ML estimates for possibly hypothetical materials (not first-principles results)

According to ML-DFT-r2SCAN, glassy Al0.79Zr0.21O1.465N0.093 (remark: a learned potential made the glass) has a static relative permittivity ε_r of 12.
According to ML-PBE0, ScRu2PaO8 (space group Immm) (remark: without LO-TO splitting) has a highest Γ-point phonon frequency of 757 cm^-1.
At the ML-DFT-r2SCAN level, a neutral gallium-site vacancy (VGa) in inverse spinel NiGa2O4 (space group P4122) (Ga-rich) shows a formation energy E_f of 7.8 eV.
At the ML-r²SCAN+rVV10 level, CaAl (space group R-3m) shows an intraband plasma frequency of 2.7 eV.
According to ML-r²SCAN+rVV10, glassy Al0.49Si0.31La0.12Hf0.08O0.975N0.48 (remark: a learned potential made the glass) has a ρ of 4.2 g/cc.
According to ML-r²SCAN with HSE06 band edges, an arsenic-for-germanium substitution (AsGe) in monoclinic Ge5Si11 (space group Cm) (in the growth that favours it most) (remark: further charges may be stable) has a defect formation energy at mid-gap of 0.5 eV.
According to ML-r²SCAN+rVV10 with HSE06 band edges, the cubic BaTe (100)/cubic Gd3Ga5O12 (110) interface (remark: 4f levels left out) has a band offset VBM(BaTe) − VBM(Gd3Ga5O12) of 2.7 eV.
According to ML-r²SCAN with hybrid band edges, amorphous B0.7Ti0.3O1.65 on 4H-SiC (remark: a learned potential made the glass; this method failed a lab check) has a band offset CBM(B0.7Ti0.3O1.65) − CBM(4H-SiC) of 0.9 eV.